# Neural-network predictions for materials that may not exist (not calculations)

With ML-r²SCAN, we obtain for Sc2ZrIn (P4/mmm) a plasma frequency of 3.1 eV. With ML-r2SCAN+rVV10, we obtain for a MoS2(0001) (P63/mmc)/MgRh2O4(110) (Fd-3m) junction (remark: this method failed a lab check) a work of interfacial separation of 0.7 J/m².